Q: What does ML-r2SCAN meta-GGA give for Mg$_{3}$Na$_{2}$O$_{8}$RbRe (Cm, monoclinic)?
A: The E$_{form}$ is -2.3 eV atom⁻¹.

Q: What does ML-r2SCAN meta-GGA give for La2Mn2U2C (P4/mmm)?
A: The E$_{form}$ is 0.0 eV atom⁻¹.

Task: estimate the ML-r2SCAN meta-GGA result for BBe$_{2}$O$_{7}$PPb (Pc, monoclinic).
Answer: E$_{form}$ -2.5 eV atom⁻¹

Task: estimate the ML-HSE06 hybrid DFT result for AgSSbTe (Pnma, orthorhombic).
Answer: E$_{form}$ -0.2 eV atom⁻¹